Wherever a method is named below, the value is a machine-learned estimate of what it would give, not a calculation or measurement. Some random noise has been added.

Modelling an overlayer of Ag (001) on VC (001) (rock salt type) with O at a coverage of 0.20 ML at the buried interface (remark: not checked against measurements) with ML-r2SCAN meta-GGA, one finds that the work of separation (relaxed, with the impurity staying on whichever surface gives the lower energy) is about 0.6 J/m².
Checked the ML-HSE06 hybrid DFT binding energy of the complex (isolated defects minus complex) for neutral pair from neutral constituents for the zirconium-germanium pair (Zr_{i}–Ge_{Si}) in Si and got 0.1 eV.
Turning to Be at a site normally held by Si where W<sub>5</sub>Si<sub>3</sub> meets Si (111) (remark: an idealized interface), the ML-r2SCAN meta-GGA dopant segregation energy (best interface site relative to the semiconductor interior, negative if the interface is preferred) amounts to -1.6 eV.
Property: E_b for neutral defects (isolated defects minus complex); system: vanadium substituting for germanium complexed with carbon substituting for germanium in zinc-blende GeSi (F-43m, #216, alloy with ordered site occupancy); ML-HSE06 hybrid DFT value: 0.48 eV.
We report the ML-r2SCAN+rVV10 relaxed separation work for the Pt (111)-on-LiCl (110) (rock salt type) interface carrying 1/4 ML of Mg (remark: this method failed a lab check: a work of adhesion's change between two substrates) as 1.4 J/m².
The short answer is that the ML-HSE06 hybrid DFT binding energy of the complex (> 0 is attractive) for neutral pair from neutral constituents for a complex of a Ni interstitial and a Mn interstitial in Ge is 1.4 eV.
ML-HSE06 hybrid DFT predicts the binding energy for neutral pair from neutral constituents (positive means attraction) for a Ge<sub>Sr</sub>-Hf<sub>Ti</sub> pair in antiferrodistortive SrTiO<sub>3</sub> to be 0.81 eV.
Our ML-r2SCAN+rVV10 estimate of the relaxed adhesion energy (work per area to split the interface, minimized over which surface keeps the impurity) for Na (110) in contact with TaB (111) (CrB type) across an interface containing N at an areal density of 9.8 nm^-2 (remark: this method has passed no lab check, and failed one on pairs that react) is 1.83 J/m².
If you need the Eb (isolated defects minus complex) for neutral pair from neutral constituents for interstitial Cr next to interstitial Fe in ZnTe (F-43m), ML-HSE06 hybrid DFT gives about 2.5 eV.
For a complex of one vacancy and one Al and one Sn on adjoining lattice sites in elemental silicon-I, we find the ML-HSE06 hybrid DFT overall cluster binding energy (all species neutral, positive when more stable than the fully separated parts) to be 2.4 eV.
Q: What is the ML-HSE06 hybrid DFT incremental interstitial binding energy for the complex formed when one Ni atom in an interstitial position joins the In4V complex in α-Ge (remark: all defects neutral)? A: 1.3 eV.
Q: What is the ML-r2SCAN meta-GGA work of separation (relaxed separated slabs minus the joined interface, per unit area, with the impurity on its preferred side) for the Mo (110)/La<sub>2</sub>O<sub>3</sub> (0001) (A-type sesquioxide type) stack with 13.1 atoms of Ti per square nanometre between the layers (remark: not checked against measurements)? A: 1.8 J/m².
Note on the (Ag<sub>i</sub>–Pd<sub>i</sub>) defect complex in zinc-blende SiC: binding energy of the complex (neutral pair from neutral constituents, positive means attraction) with ML-HSE06 hybrid DFT is 2.7 eV.
In the case of a defect pair in 1L WSe<sub>2</sub> with the Mn adatom next to Si occupying one W site, the pairing energy (isolated neutral defects minus neutral pair, positive if bound) from ML-HSE06 hybrid DFT is 4.3 eV.
According to ML-HSE06 hybrid DFT, the Eb (isolated defects minus complex) for neutral pair from neutral constituents for a substitutional Si impurity at the O site next to a substitutional Cr impurity at the Ti site (Si_O–Cr_Ti) in anatase TiO₂ equals -0.2 eV.
Using ML-r2SCAN meta-GGA, we find that the relaxed separation energy per unit area for the Ga (010)/WSi-terminated W<sub>5</sub>Si<sub>3</sub> (110) (W5Si3 type) interface after the addition of 4.0e14 atoms/cm² of P (remark: not checked against measurements) is 1.4 J/m².
